Output of a DFT surrogate:

interface between Nb$_{3}$Sr and amorphous ZrO$_{2}$ by ML-DFT (r2SCAN) (remark: a learned potential made the glass; this method failed a lab check) => effective work function 3.5 eV
interface between crystalline Ni$_{3}$Ru and amorphous ZrO$_{2}$ by ML-DFT (r2SCAN) (remark: a learned potential made the glass; this method failed a lab check) => effective work function 4.5 eV
OsZr on amorphous SiO2 by ML-DFT (r2SCAN) (remark: a learned potential made the glass; this method failed a lab check) => effective work function 3.6 eV
Cu3La on amorphous HfO2 by ML-DFT (r2SCAN) (remark: a learned potential made the glass; this method failed a lab check) => effective work function 3.4 eV
interface between crystalline NiRh and amorphous ZrO$_{2}$ by ML-DFT (r2SCAN) (remark: a learned potential made the glass; this method failed a lab check) => effective work function 4.7 eV
interface between crystalline YZrC$_{2}$ and amorphous Al$_{2}$O$_{3}$, with 2 interfacial O atoms per nm² by ML-DFT (r2SCAN) (remark: a learned potential made the glass; this method failed a lab check) => effective work function 3.4 eV
interface between Re$_{3}$Cu and amorphous HfO$_{2}$, with 7 interfacial O atoms per nm² by ML-DFT (r2SCAN) (remark: a learned potential made the glass; this method failed a lab check) => effective work function 5.0 eV
largely disordered Cr3Zr on amorphous HfO2 with 2 O/nm² between them by ML-DFT (r2SCAN) (remark: a learned potential made the glass; this method failed a lab check) => effective work function 3.7 eV
interface between crystalline Pd$_{3}$NbC$_{4}$ and amorphous ZrO$_{2}$ by ML-DFT (r2SCAN) (remark: a learned potential made the glass; this method failed a lab check) => effective work function 4.2 eV
interface between VPb and amorphous Al$_{2}$O$_{3}$, with 7 interfacial O atoms per nm² by ML-DFT (r2SCAN) (remark: a learned potential made the glass; this method failed a lab check) => effective work function 4.8 eV
interface between Zn$_{3}$Hf and amorphous Al$_{2}$O$_{3}$ by ML-DFT (r2SCAN) (remark: a learned potential made the glass; this method failed a lab check) => effective work function 3.8 eV
interface between Hf$_{3}$Sr and amorphous ZrO$_{2}$ by ML-DFT (r2SCAN) (remark: a learned potential made the glass; this method failed a lab check) => effective work function 3.5 eV
interface between crystalline OsWC$_{2}$ and amorphous Al$_{2}$O$_{3}$, with 7 interfacial O atoms per nm² by ML-DFT (r2SCAN) (remark: a learned potential made the glass; this method failed a lab check) => effective work function 5.0 eV
interface between crystalline Mn$_{3}$Hf and amorphous HfSiO$_{4}$ by ML-DFT (r2SCAN) (remark: a learned potential made the glass; this method failed a lab check) => effective work function 4.1 eV
interface between crystalline Mg$_{3}$Mo and amorphous ZrO$_{2}$, with 2 interfacial O atoms per nm² by ML-DFT (r2SCAN) (remark: a learned potential made the glass; this method failed a lab check) => effective work function 3.5 eV
interface between NbZr and amorphous Al$_{2}$O$_{3}$, with 7 interfacial O atoms per nm² by ML-DFT (r2SCAN) (remark: a learned potential made the glass; this method failed a lab check) => effective work function 3.7 eV